Rough figures, taken from calculations and perturbed at random.

For Cu on Ga's site next to In on Ga's site in zinc-blende GaAs (F-43m), the Eb (p-type limit, EF = Ev, > 0 is attractive) expected from approximate HSE06 is about 0.26 eV.
The approximate r2SCAN site-energy difference ΔE (In0.25Ga0.75N interior − GaN interior) for the Bi-on-N substitutional defect at the interface of In0.25Ga0.75N on (0001)-oriented GaN (impurity sheet density 2.85×10¹⁴ cm⁻²) is about -0.59 eV.
Applied to phosphorus hopping between interstitial positions in ZnTe (+1 charge state), approximate r2SCAN gives the barrier to long-range migration in three dimensions as about 0.84 eV.
At the approximate HSE06 with spin–orbit coupling level, the VBO (In0.3125Ga0.6875As0.25P0.75 relative to GaAs0.5P0.5) for the interface of In0.3125Ga0.6875As0.25P0.75 with GaAsP (P fraction 0.5) grown on GaAs(001) is about -0.35 eV.
At the approximate r2SCAN level, the segregation energy from bulk In0.25Ga0.75N for In0.25Ga0.75N on GaN(0001) with F incorporated interstitially at the interface (impurity sheet density 2.85×10¹⁴ cm⁻²) is about 0.02 eV.
When palladium hopping between interstitial positions in orthorhombic YF3 (+2 charge state, unpaired electrons: 2) (remark: If the spin changes on the way, to 0 unpaired electrons, the barrier in HSE06 could be as low as 1.63 eV) is treated with approximate HSE06, the migration energy barrier along the [0 1 0] direction is 2.0 eV.
Based on approximate HSE06, the Eb (neutral pair from neutral constituents, > 0 is attractive) for a substitutional nitrogen impurity at the oxygen site adjacent to a substitutional nitrogen impurity at the oxygen site in ordered Hf0.5Zr0.5O2 (No. 7, ordered alloy phase) is estimated at about 1.2 eV.
With exchange and correlation described by approximate r²SCAN+rVV10, the work of separation (WoS) for In2Se3(10-10) deposited on ZnGeAs2(110) is 0.87 J m-2.
System: Mo migration by the vacancy mechanism in TaN (P-6m2, WC-type, on Ta's site, paired with a vacancy of Ta); functional: approximate r2SCAN; (0 0 1) in-plane migration barrier: about 3.9 eV.
For Al incorporated on Ga or In sites at the In0.5Ga0.5As/InP(001) heterojunction interface (impurity sheet density 0.72×10¹⁴ cm⁻²), the band offset shift (In0.5Ga0.5As − InP) expected from approximate r2SCAN is about 0.01 eV.
For a substitutional carbon impurity at the oxygen site adjacent to a substitutional carbon impurity at the oxygen site in baddeleyite (ZrO2) (remark: a level of C_O–C_O may be missing), the Eb (neutral pair from neutral constituents, > 0 is attractive) expected from approximate HSE06 is 4.58 eV.
The predicted Eb (V_Mo[1-] + V_Mo[0] -> (V_Mo–V_Mo)[1-], > 0 is attractive) for a vacancy of Mo next to a vacancy of Mo in 2H-MoS2 (P63/mmc) (remark: v_Mo–v_Mo(-1) can rearrange into a lower defect; v_Mo–v_Mo can rearrange into a lower defect; the host may rearrange around v_Mo–v_Mo(-1)), using approximate HSE06, is 3.20 eV.
The E(impurity at interface) − E(impurity in bulk Si) that approximate HSE06 assigns to interfacial Cl_i in GaP/Si(001) (impurity sheet density 1.69×10¹⁴ cm⁻²) is 0.0 eV.
System: In incorporated on Al or Ga sites at the Al0.25Ga0.75As/GaAs(001) heterojunction interface (impurity sheet density 1.56×10¹⁴ cm⁻²); functional: approximate r2SCAN; energy change on moving the impurity from the main interface site to the Al site in the second atomic layer of Al0.25Ga0.75As: about -0.01 eV.
Based on approximate PBE0, the Eb (Ga_Hf[0] + H_i[1+] -> (Ga_Hf–H_i)[1+], > 0 is attractive) for Ga on Hf's site next to interstitial H in HfZrO4 (Pc, an ordered alloy) is estimated at about 0.4 eV.
